{"compound": "Li4RhNbO6 (lithium rhodium niobium oxide)", "space_group": "C2, #5", "method": "ML-DFT-r2SCAN", "mean electron effective mass [electron masses]": 3}
{"compound": "RbTmO2(0001) [R-3m] on PbSe(100) [Fm-3m], lattice match 2", "method": "ML-r2SCAN+rVV10 with HSE06 band edges", "remark": "4f levels left out", "valence offset (film less substrate) [eV]": 0.4}
{"compound": "amorphous As67Al33 oxynitride with 20% N", "method": "ML-DFT-r2SCAN", "remark": "a learned potential made the glass", "predicted gap with tail states [eV]": 2.8}
{"compound": "La2AlIrO6 (lanthanum aluminum iridium oxide)", "space_group": "C2/m, #12", "method": "ML-DFT-HSE06", "predicted band gap [eV]": 3.4}
{"compound": "Cu3AlSe4 (copper aluminum selenide)", "space_group": "I-42m, #121", "method": "ML-r2SCAN+rVV10", "formation energy [eV per atom]": -0.5}
{"compound": "Si–Zr0.9Hf0.1O1.71N0.19 interface", "method": "ML-r2SCAN with hybrid band edges, after melting in r2SCAN", "remark": "this method failed a lab check", "electron barrier [eV]": 0.9}
{"compound": "amorphous Fe-Co-B-Ti alloy (20 at.% Co, 5 at.% B and 5 at.% Ti, balance Fe)", "method": "ML-DFT-r2SCAN", "remark": "a learned potential made the glass", "formation energy [eV/atom]": 0.1}
{"compound": "NaCd2ScHf2S8", "space_group": "P2221", "system": "(021) surface", "method": "ML-r2SCAN+rVV10", "surface energy [J/m²]": 0.7}
{"compound": "a-SiYON (24.1 at.% Si, 15.4 at.% Y, 39.4 at.% O and 21.2 at.% N)", "method": "ML-DFT-r2SCAN", "remark": "a learned potential made the glass", "predicted gap with tail states [eV]": 3.6}
{"compound": "NiAl(110) on LaScO3(100) (orthorhombic perovskite structure)", "method": "ML-r2SCAN+rVV10", "remark": "this method failed a lab check", "work of separation [J/m²]": 1.4}
{"compound": "AlGaAs2(001) contacted by ZrGe", "method": "ML-r2SCAN with HSE06 band edges", "remark": "this method failed a lab check", "electron barrier [eV]": 0.8}
{"compound": "Ca2CoRuGe2 (calcium cobalt ruthenium germanide)", "space_group": "P-4m2, #115", "method": "ML-DFT-r2SCAN", "formation energy [eV per atom]": -0.5}
{"compound": "Y4MnGe8 (yttrium manganese germanide)", "space_group": "Pmm2, #25", "method": "ML-DFT-r2SCAN", "predicted band gap [eV]": 0.0}
{"compound": "stack of two CoPtS4 monolayers", "method": "ML-r2SCAN+rVV10", "remark": "this method failed a lab check", "work of separation [J/m²]": 0.68}
{"compound": "LaBi7S12 (lanthanum bismuth sulfide)", "space_group": "P21/m, #11", "method": "ML-r2SCAN+rVV10", "mean electron effective mass [electron masses]": 0.4}
{"compound": "NaCuSbGeTe3", "space_group": "P63mc, #186", "method": "ML-HSEsol", "predicted band gap [eV]": 0.6}